Estimated by a model fitted to DFT

Formula, Space group, System, Theory, Result
monoclinic HfO2, P21/c, V_O-Na_i pair, ML-HSE06, binding energy (attraction positive) for v_O(0) + Na_i(+1) → v_O–Na_i(+1) 0.64 eV
4H-SiC, -, In atom occupying a Si site beside Ge substituting for Si, ML-predicted HSE06, binding energy associated with Ge_Si(0) + In_Si(0) → Ge_Si–In_Si(0) -0.07 eV
anatase TiO2, I41/amd, single Mn interstitial in the first coordination shell of a single Cl atom replacing O, ML-estimated HSE06, binding energy (positive if they attract) (Cl_O(+1) + Mn_i(+2) → Cl_O–Mn_i(+3)) -0.32 eV
zinc-blende InP, F-43m, complex of Zn substituting for In and a Li interstitial, ML-estimated HSE06, binding energy (positive if they attract) (Zn_In(-1) + Li_i(+1) → Zn_In–Li_i(0)) 0.45 eV
bulk 2H-MoS2, -, substitutional N on the S site immediately neighbouring the Be-on-Mo substitution, estimated HSE06, binding energy (positive if they attract) (between neutral defects) 0.38 eV
wurtzite ZnO, -, Cl on O's site next to interstitial Li, estimated HSE06, fixed-charge binding energy (q = +2) -0.43 eV
bulk hexagonal BN, -, In on the B sublattice and interstitial H on neighbouring sites, ML-estimated HSE06, Fermi-level-dependent binding energy at the conduction band's bottom 0.38 eV
zinc-blende SiGe, -, "Zr occupying one Ge site and an extra C atom between lattice sites on neighbouring sites, an ordered alloy", estimated HSE06, charge-conserving binding energy for Zr_Ge(0) + C_i(0) → Zr_Ge–C_i(0) 0.68 eV
zinc-blende BAs, -, complex of the P_B substitutional defect and Ni at an interstitial site at nearest-neighbour separation, surrogate HSE06, binding energy evaluated at mid-gap 0.04 eV
monoclinic ZrO2, P21/c, complex of Ga at a site normally held by Zr and the In_Zr substitutional defect at nearest-neighbour separation, estimated HSE06, pair binding energy for a Fermi level at the host's own trapped hole's level 0.98 eV
"Hf0.5Zr0.5O2 in hafnia's polar orthorhombic form, with Hf and Zr in alternate (001) planes", -, one Br atom in place of a host O atom with one Y atom in place of a host Hf atom as its nearest neighbour, ML-HSE06, fixed-charge binding energy for Br_O(+3) + Y_Hf(0) → Br_O–Y_Hf(+3) 0.47 eV
diamond cubic Si, Fd-3m, single Cr interstitial next to Ag on the Si sublattice, ML-predicted HSE06, binding energy (positive if they attract) (Ag_Si(-1) + Cr_i(+1) → Ag_Si–Cr_i(0)) 1.41 eV
diamond, -, Cd on C's site next to P on C's site, ML-HSE06, binding energy (positive if they attract) (Cd_C(0) + P_C(+1) → Cd_C–P_C(+1)) 0.84 eV
β-Ga2O3, -, Ni on the Ga sublattice immediately neighbouring the As_O substitutional defect, ML-estimated HSE06, binding energy (positive if they attract) (As_O(+5) + Ni_Ga(+1) → As_O–Ni_Ga(+6)) 1.79 eV
"hafnon, HfSiO4", -, vacancy on the Hf sublattice and a single S atom replacing O side by side, surrogate HSE06, energy gain upon S_O(0) + v_Hf(-2) → S_O–v_Hf(-2) 4.35 eV
rutile GeO2, -, Sb occupying one Ge site adjacent to Mg occupying one Ge site, ML-estimated HSE06, pair binding energy (Mg_Ge(-1) + Sb_Ge(+1) → Mg_Ge–Sb_Ge(0)) 0.63 eV
hexagonal La2O3, -, S in place of one O atom next to a Na atom at an interstitial site, ML-HSE06, energy gain upon S_O(+2) + Na_i(+1) → S_O–Na_i(+3) -0.08 eV
zinc-blende GaAs, -, carbon atom occupying a gallium site next to gallium replacing an arsenic atom, ML-HSE06, pair binding energy at total charge +1 1.22 eV
α-Al2O3, -, interstitial carbon beside a calcium atom occupying an aluminum site, estimated HSE06, fixed-charge binding energy (q = 0) 0.84 eV
cubic In2O3, -, Mn interstitial beside N in place of one O atom, ML-HSE06, binding energy at E_F = the conduction band's bottom 0.93 eV
low quartz (SiO2), -, F_O-Li_i pair, surrogate HSE06, neutral complex dissociation energy 4.28 eV
antiferrodistortive SrTiO3, -, S on O's site next to interstitial H, ML-HSE06, binding energy of the neutral pair 0.05 eV
wurtzite AlN, -, sulfur atom occupying a nitrogen site paired with a W_Al substitution, surrogate HSE06, defect-pair binding energy for S_N(+1) + W_Al(0) → S_N–W_Al(+1) 0.64 eV
ceria (CeO2), Fm-3m, substitutional As on the Ce site and an interstitial Na atom on neighbouring sites, surrogate HSE06, binding energy evaluated at mid-gap 0.4 eV